Estimates, from a fitted model

Table. ML-estimated highest phonon frequency [meV].
NaKPdC2, 230
BaRu(GeO3)3, 110
Ca4Ta2O9, 99
H2PtSi2, 200
MgGa12C2, 61
monoclinic LiCa2IO6 (P21/c, No. 14), 92
Ni3WO6, 100
Pnma ScAsRh, 35
SrTiF6, 81
SbTePO2, 100
Dy2SeS2, 36
rhombohedral Y0.9In0.1Al3B4O12 (R32, No. 155), 170
As0.9Sb1.1O3, 98
monoclinic KAs(SiO3)2 (C2/c, No. 15), 140
monoclinic BaNi(SeO3)2 (C2/c, No. 15), 110
Na1.84Li0.16C2O4, 210
Sb0.25B0.75S, 100
PIr, 59
H4BrClO4, 380
Ti0.1Zr0.9N, 69
NaSc2F7, 69
AsBrS, 46
Br2F4, 73
InSbTe2S, 31
Cs5Se5Cl, 32
Al2NiS4, 64
Al2FeS4, 63
Ca3MgO6, 97
CaCr2S4, 47
Na3Eu4B3CN8, 200
CMgGa0.04B0.96N2, 290
Ta4Pd3Ni16, 36